Compound & Symmetry & Method & Imaginary dielectric function ε_2 (interband only) at 0.75 eV \\
\hline
Ir7Ru & Pm & ML-r²SCAN & 58 \\
CuRe6Al2 & Amm2 & ML-r²SCAN & 31.0 \\
Cs2Sr5ZnGa2AgP2 & Pmm2 & ML-r²SCAN & 9.7 \\
Pr4Mn2VBi18Sb & P4/nmm & ML-r²SCAN+rVV10 & 62 \\
SrAu2GaB & P4/nmm & ML-r²SCAN & 41.1 \\
Pt4SnSb & F-43m & ML-r²SCAN & 38.7 \\
PdAg4Ga3 & P4/mmm & ML-r²SCAN & 53 \\
Mg16Pd9Ru27 & P63/mmc & ML-r²SCAN & 71 \\